{"compound": "a-Hf₂₃Y₁₂.₄O₆₄.₆", "method": "ML-r2SCAN with HSE06's shift", "remark": "a learned potential made the glass; this method failed a lab check", "estimated Tauc band gap [eV]": 5.49}
{"compound": "amorphous Ni49Pb48Bi3 oxide", "method": "ML-r2SCAN with HSE06's shift", "remark": "a learned potential made the glass; this method failed a lab check", "estimated Tauc band gap [eV]": 2.80}
{"compound": "amorphous germanium-arsenic-tellurium-selenium (20 at.% Ge, 52 at.% As, 5 at.% Te and 23 at.% Se)", "method": "ML-r2SCAN with HSE06's shift", "remark": "a learned potential made the glass; this method failed a lab check", "estimated Tauc band gap [eV]": 0.89}
{"compound": "amorphous P9S91", "method": "ML-r2SCAN with HSE06's shift", "remark": "a learned potential made the glass; this method failed a lab check", "estimated Tauc band gap [eV]": 2.60}
{"compound": "a-Al₂₅.₃Si₈.₃Na₇.₉O₅₈.₅", "method": "ML-r2SCAN with HSE06's shift", "remark": "a learned potential made the glass; this method failed a lab check", "estimated Tauc band gap [eV]": 5.64}
{"compound": "amorphous indium-arsenic-tellurium-selenium (22 at.% In, 35 at.% As, 31 at.% Te and 12 at.% Se)", "method": "ML-r2SCAN with HSE06's shift", "remark": "a learned potential made the glass; this method failed a lab check", "estimated Tauc band gap [eV]": 0.83}
{"compound": "amorphous phosphorus-tellurium-selenium (29 at.% P, 47 at.% Te and 24 at.% Se)", "method": "ML-r2SCAN with HSE06's shift", "remark": "a learned potential made the glass; this method failed a lab check", "estimated Tauc band gap [eV]": 0.80}
{"compound": "amorphous aluminum-arsenic-selenium (15 at.% Al, 19 at.% As and 66 at.% Se)", "method": "ML-r2SCAN with HSE06's shift", "remark": "a learned potential made the glass; this method failed a lab check", "estimated Tauc band gap [eV]": 1.64}
{"compound": "amorphous Au58Al24Ca18 oxide", "method": "ML-r2SCAN with HSE06's shift", "remark": "a learned potential made the glass; this method failed a lab check", "estimated Tauc band gap [eV]": 3.41}
{"compound": "amorphous B51Si40Zr9 oxynitride with 47% N", "method": "ML-r2SCAN with HSE06's shift", "remark": "a learned potential made the glass; this method failed a lab check", "estimated Tauc band gap [eV]": 4.06}
{"compound": "a-Si₁₂.₈Hf₁₀.₃Mg₉.₉Ti₃.₇O₆₃.₄", "method": "ML-r2SCAN with HSE06's shift", "remark": "a learned potential made the glass; this method failed a lab check", "estimated Tauc band gap [eV]": 4.51}
{"compound": "a-Nb₁₇.₄Hf₇.₆Al₆.₆O₆₈.₅", "method": "ML-r2SCAN with HSE06's shift", "remark": "a learned potential made the glass; this method failed a lab check", "estimated Tauc band gap [eV]": 4.31}
{"compound": "a-Si₃₀.₃Nb₂.₆O₆₇.₁", "method": "ML-r2SCAN with HSE06's shift", "remark": "a learned potential made the glass; this method failed a lab check", "estimated Tauc band gap [eV]": 5.40}
{"compound": "amorphous B52Ta48 oxide", "method": "ML-r2SCAN with HSE06's shift", "remark": "a learned potential made the glass; this method failed a lab check", "estimated Tauc band gap [eV]": 4.96}
{"compound": "amorphous germanium-arsenic-sulfur (11 at.% Ge, 7 at.% As and 82 at.% S)", "method": "ML-r2SCAN with HSE06's shift", "remark": "a learned potential made the glass; this method failed a lab check", "estimated Tauc band gap [eV]": 2.41}
{"compound": "a-Si₃₁.₁La₆.₁Al₃.₇O₂₃.₆N₃₅.₅", "method": "ML-r2SCAN with HSE06's shift", "remark": "a learned potential made the glass; this method failed a lab check", "estimated Tauc band gap [eV]": 4.66}